Estimates for ideal, clean interfaces

Calculations on Ti3AlN(100) on LaCuOS(001) with ML-predicted r2SCAN+rVV10 (remark: this method failed a lab check: work of separation) yield a separation work of 2.9 J m-2.
Calculations on CaMg2Bi2(10-11) on SnNb2O6(001) with ML-predicted r2SCAN+rVV10 yield a separation work of 1.06 J m-2.
Calculations on a film of Ni(001) on rock salt-type CaO(001) with ML-predicted r2SCAN+rVV10 (remark: this method failed a lab check: a work of adhesion's change between two substrates) yield an ideal work of separation (W_sep) of 1.25 J m-2.
With ML-predicted r2SCAN+rVV10, we obtain for Cr3C(011) on CaTiO3(001) (remark: this method failed a lab check: work of separation) a separation work of 2.37 J m-2.
With ML-predicted r2SCAN+rVV10, we obtain for TaIr3(100) on WO3(001) (remark: this method failed a lab check: work of separation) a separation work of 1.7 J m-2.
With ML-predicted r2SCAN+rVV10, we obtain for Ti2O(10-10) on GdTaO4(001) (remark: this method failed a lab check: work of separation) a separation work of 2.7 J m-2.
With ML-predicted r2SCAN+rVV10, we obtain for Mg(10-11) on Ti2O3(11-20) a separation work of 1.46 J m-2.
Calculations on CoGe(100) on Cu(100) with ML-predicted r2SCAN+rVV10 yield a separation work of 3.03 J m-2.
Calculations on RbHoSe2(11-20) on SrSi6N8(010) with ML-predicted r2SCAN+rVV10 yield a separation work of 0.98 J m-2.
Calculations on ScPtSb(110) on B6As(10-11) with ML-predicted r2SCAN+rVV10 yield a separation work of 2.21 J m-2.
Calculations on TaON(100) on La2SiO5(100) with ML-predicted r2SCAN+rVV10 yield a separation work of 1.43 J m-2.
Calculations on Fd-3m LaRh2(100) on P63/mmc Zr(10-10) with ML-predicted r2SCAN+rVV10 yield a separation work of 4.04 J m-2.